Output of a DFT surrogate (not calculations)

ML-HSE06 gives Cl on S's site in WMoS4 (Cmm2) (remark: further charges may be stable) a (0/+) CTL above the VBM of 1.0 eV.
ML-HSE06 gives C on the Br site (C(Br)) in C₁₅H₁₃BrO₃S (P2₁) (remark: further charges may be stable) a (0/+) CTL above the VBM of 0.4 eV.
ML-r²SCAN with HSE06 band edges gives an O-site vacancy (V(O)) in Sr₂ZrO₄ (Pbam) (remark: further charges may be stable) a (0/+) CTL above the VBM of 4.1 eV.
ML-HSE06 predicts that a N dopant on an O site (N(O)) in calcium carbonate (CaCO₃) (R-3c) (remark: further charges may be stable) has a (0/+) CTL above the VBM of 1.1 eV.
ML-HSE06 gives a Ge dopant on an Al site (Ge(Al)) in CuAu-ordered copper aluminium disulphide (remark: further charges may be stable) a (0/+) CTL above the VBM of 1.4 eV.
ML-r²SCAN with HSE06 band edges gives a W dopant on a Sb site (W(Sb)) in Mg₂InSbN₄ (Pmn2₁) (remark: further charges may be stable) a (0/+) CTL above the VBM of 2.2 eV.
ML-HSE06 predicts that a Dy dopant on a Cd site (Dy(Cd)) in Cd₃TiO₅ (P4/nmm) (remark: further charges may be stable; 4f levels left out) has a (0/+) CTL above the VBM of 2.3 eV.
ML-HSE06 predicts that a Zr dopant on a Ba site (Zr(Ba)) in BaY₂Si₂O₇F₂ (P-1) (remark: further charges may be stable) has a (0/+) CTL above the VBM of 5.5 eV.
ML-HSE06 predicts that a native Si interstitial (Siᵢ) in trisilicon tetranitride (Si₃N₄) (R-3) (remark: further charges may be stable) has a (0/+) CTL above the VBM of 3.9 eV.
ML-HSE06 predicts that a N dopant on a S site (N(S)) in indium(II) sulfide (InS) (Pnnm) (remark: further charges may be stable) has a (0/+) CTL above the VBM of 0.4 eV.
ML-DD-RSH-CAM predicts that an Ag dopant on a S site (Ag(S)) in α-diterbium trisulfide (remark: further charges may be stable; 4f levels left out) has a (0/+) CTL above the VBM of 1.4 eV.
ML-r²SCAN with HSE06 band edges gives a F dopant on an O site (F(O)) in La₂O₂(O₂) (C2/m) (remark: further charges may be stable) a (0/+) CTL above the VBM of 1.6 eV.
ML-r²SCAN with HSE06 band edges gives interstitial P in SbP5O14 (Pnma) (remark: further charges may be stable) a (0/+) CTL above the VBM of 3.5 eV.
ML-DD-RSH-CAM predicts that interstitial H (Hᵢ) in LiIn₅Te₈ (Cm) (remark: further charges may be stable) has a (0/+) CTL above the VBM of 1.2 eV.
ML-HSE06 gives a F dopant on an O site (F(O)) in calcium dioxide (CaO₂) (I4/mmm) (remark: further charges may be stable) a (0/+) CTL above the VBM of 1.0 eV.
ML-HSE06 predicts that an O-site vacancy (V(O)) in SrCa(PbO₃)₂ (Pmc2₁) (remark: further charges may be stable) has a (0/+) CTL above the VBM of 1.8 eV.